NaSbO3/SrSnO3 interface, coherently strained to (001)-oriented KTaO3 by an ML model of a dielectric-dependent hybrid + spin-orbit coupling (remark: this method failed a lab check) → ΔEc (second layer relative to the first layer) 1.62 eV